Surrogate-model predictions

Formula; Symmetry; Case; Theory; Remark; Result
monoclinic HfO2; P21/c; As on O's site next to In on Hf's site; surrogate HSE06; shallow levels aren't counted; (6+/4+) level relative to the valence band maximum 1.02 eV
hexagonal La2O3; P-3m1, #164; C-on-O substitution neighboring an O vacancy defect; surrogate HSE06; shallow levels aren't counted; (8+/6+) level relative to the valence band maximum 1.98 eV
ZrSiO4; I41/amd; Ag on Si's site next to Be on Zr's site; ML-predicted HSE06; shallow levels aren't counted; (2-/3-) level relative to the valence band maximum 2.25 eV
wurtzite BeO; P63mc, #186; Ga-on-Be substitution neighboring a W-on-Be substitution; ML-estimated HSE06; shallow levels aren't counted; (3+/2+) level relative to the valence band maximum 4.01 eV
β-Ga2O3; C2/m; F on O's site next to interstitial Fe; estimated HSE06; shallow levels aren't counted; (3+/2+) level relative to the valence band maximum 1.68 eV
alpha-Al2O3; R-3c; Mn on Al's site next to W on Al's site; surrogate HSE06; shallow levels aren't counted; (2+/+) level relative to the valence band maximum 3.06 eV
monoclinic ZrO2; P21/c, #14; O vacancy defect neighboring an O vacancy defect; surrogate HSE06; shallow levels aren't counted; (3+/2+) level relative to the valence band maximum 3.49 eV
2H-MoS2; -; N-on-S substitution neighboring a S vacancy defect; ML-HSE06; shallow levels aren't counted; (+/0) level relative to the valence band maximum 0.25 eV
wurtzite AlN; -; Ca-on-Al substitution neighboring a Ga-on-N substitution; estimated HSE06; shallow levels aren't counted; (+/0) level relative to the valence band maximum 2.31 eV
cubic Y2O3; Ia-3; Al on Y's site next to C on O's site; ML-predicted HSE06; shallow levels aren't counted; (+/0) level relative to the valence band maximum 3.51 eV
4H-SiC; P63mc, #186; Sr-on-Si substitution neighboring a C vacancy defect; ML-predicted HSE06; shallow levels aren't counted; (0/-) level relative to the valence band maximum 2.29 eV
CaF2; Fm-3m; C on Ca's site next to interstitial Mn; estimated HSE06; shallow levels aren't counted; (2-/3-) level relative to the valence band maximum 7.84 eV